KGeAs [P6₃mc, No. 186] is characterized by an ML-estimated band gap of 1.0 eV.